# Surrogate-model predictions

We ran ML-r²SCAN+rVV10 with HSE06 band edges on the VB2 (10-11) (P6/mmm)/InPS4 (100) (I-4) interface (remark: this method failed a lab check) and found that its electron barrier is 1.64 eV. When Fm-3m Al(111) on Pnma TlAgTe(001) is calculated with ML-r²SCAN+rVV10 with HSE06 band edges (remark: this method failed a lab check), the electron barrier is 0.34 eV. We ran ML-r²SCAN+rVV10 with HSE06 band edges on the Ir3Si (001) (I4/mcm)/Gd2O3 (110) (Ia-3) interface (remark: this method failed a lab check; 4f levels left out) and found that its electron barrier is 2.21 eV. When the Au (111) (Fm-3m)/TlErS2 (0001) (R-3m) interface is calculated with ML-r²SCAN+rVV10 with HSE06 band edges (remark: this method failed a lab check; 4f levels left out), the electron barrier is 1.66 eV. When the W2B (101) (I4/mcm)/TeO3 (0001) (R-3c) interface is calculated with ML-r²SCAN+rVV10 with HSE06 band edges (remark: this method failed a lab check), the electron barrier is -0.25 eV. We ran ML-r²SCAN+rVV10 with HSE06 band edges on Fm-3m YP(100) on Pm-3m CsPbCl3(100) (remark: this method failed a lab check) and found that its electron barrier is 0.54 eV. We ran ML-r²SCAN+rVV10 with HSE06 band edges on the MoO2 (100) (P42/mnm)/ZnSnSb2 (100) (I-42d) interface (remark: this method failed a lab check) and found that its electron barrier is 0.53 eV. When P63/mmc Pt2Si3(0001) on Pnma GeSe(100) is calculated with ML-r²SCAN+rVV10 with HSE06 band edges (remark: this method failed a lab check), the electron barrier is 0.65 eV. We ran ML-r²SCAN+rVV10 with HSE06 band edges on Pm-3m SrTl(111) on P213 RuGe(100) (remark: this method failed a lab check) and found that its electron barrier is 0.37 eV. We ran ML-r²SCAN+rVV10 with HSE06 band edges on the Ta2GaC (0001) (P63/mmc)/AgInS2 (101) (I-42d) interface, lattice match 4 (remark: this method failed a lab check) and found that its electron barrier is 0.18 eV. When the CuTe (001) (Pmmn)/CdS (11-20) (P63mc) interface is calculated with ML-r²SCAN+rVV10 with HSE06 band edges (remark: this method failed a lab check), the electron barrier is 0.59 eV. We ran ML-r²SCAN+rVV10 with HSE06 band edges on P63/mmc Ti3Al(10-10) on R-3m KLaO2(10-14) (remark: this method failed a lab check) and found that its electron barrier is 0.85 eV. When P63/mmc Zr(0001) on Pnma SnS(100) is calculated with ML-r²SCAN+rVV10 with HSE06 band edges (remark: this method failed a lab check), the electron barrier is 0.33 eV. When Pnma HfSi(110) on Pnma Sb2S3(100) is calculated with ML-r²SCAN+rVV10 with HSE06 band edges (remark: this method failed a lab check), the electron barrier is 0.59 eV. We ran ML-r²SCAN+rVV10 with HSE06 band edges on the ScPt (111) (Pm-3m)/RbH (100) (Fm-3m) interface (remark: this method failed a lab check) and found that its electron barrier is 0.54 eV. When the Nb3Si (110) (P42/n)/Rh2S3 (010) (Pbcn) interface is calculated with ML-r²SCAN+rVV10 with HSE06 band edges (remark: this method failed a lab check), the electron barrier is 0.40 eV. We ran ML-r²SCAN+rVV10 with HSE06 band edges on the Nb (110) (Im-3m)/SrS (100) (Fm-3m) interface (remark: this method failed a lab check) and found that its electron barrier is 0.23 eV. We ran ML-r²SCAN+rVV10 with HSE06 band edges on the Cu (100) (Fm-3m)/Ar (111) (Fm-3m) interface (remark: this method failed a lab check) and found that its electron barrier is 3.65 eV. We ran ML-r²SCAN+rVV10 with HSE06 band edges on the TaSe3 (001) (P21/m)/TlSe (110) (I4/mcm) interface (remark: this method failed a lab check) and found that its electron barrier is 0.65 eV. We ran ML-r²SCAN+rVV10 with HSE06 band edges on the YIr2 (110) (Fd-3m)/CaGe2O5 (10-1) (P-1) interface, lattice match 3 (remark: this method failed a lab check) and found that its electron barrier is 1.08 eV. When Pm-3n V3Ge(100) on Pmn21 Cu2CdSiSe4(010) is calculated with ML-r²SCAN+rVV10 with HSE06 band edges (remark: this method failed a lab check), the electron barrier is 0.67 eV. When the PtSe2 (0001) (P-3m1)/PbTe (100) (Fm-3m) interface is calculated with ML-r²SCAN+rVV10 with HSE06 band edges (remark: this method failed a lab check), the electron barrier is 0.27 eV. We ran ML-r²SCAN+rVV10 with HSE06 band edges on the MgAg (111) (Pm-3m)/ZnGeAs2 (110) (I-42d) interface (remark: this method failed a lab check) and found that its electron barrier is 0.62 eV. We ran ML-r²SCAN+rVV10 with HSE06 band edges on the K (100) (Im-3m)/PbTiO3 (110) (Pm-3m) interface (remark: this method failed a lab check) and found that its electron barrier is 0.15 eV.